Estimates from a network trained on simulations for real and hypothetical materials:

| Compound | Theory | Remark | Result |
|---|---|---|---|
| interface of Ge₀.₄₀₆₂₅Si₀.₅₉₃₇₅ with Al₀.₈₇₅In₀.₁₂₅As grown on GaAs(110) | ML-HSE06 with spin–orbit coupling | this method failed a lab check | CBO (In₀.₁₂₅Al₀.₈₇₅As − Si₀.₅₉₃₇₅Ge₀.₄₀₆₂₅) 0.23 eV |
| interface of Al₀.₃₁₂₅Ga₀.₆₈₇₅As₀.₄₃₇₅P₀.₅₆₂₅ with In₀.₁₈₇₅Al₀.₆₂₅Ga₀.₁₈₇₅P grown on GaAs(001) | ML-HSE06 with spin–orbit coupling | this method failed a lab check | CBO (In₀.₁₈₇₅Al₀.₆₂₅Ga₀.₁₈₇₅P − Al₀.₃₁₂₅Ga₀.₆₈₇₅As₀.₄₃₇₅P₀.₅₆₂₅) -0.23 eV |
| interface of In₀.₇₅Al₀.₂₅As₀.₃₇₅P₀.₆₂₅ with Zn₀.₆₂₅Hg₀.₃₇₅S grown on GaAs(110) | ML-HSE06 with spin–orbit coupling | this method failed a lab check | CBO (Hg₀.₃₇₅Zn₀.₆₂₅S − In₀.₇₅Al₀.₂₅As₀.₃₇₅P₀.₆₂₅) -0.58 eV |
| interface of Si with AlP₀.₁₈₇₅As₀.₈₁₂₅ grown on Cd₀.₆₂₅Mg₀.₃₇₅S(110) | ML-HSE06 with spin–orbit coupling | this method failed a lab check | CBO (AlAs₀.₈₁₂₅P₀.₁₈₇₅ − Si) 0.46 eV |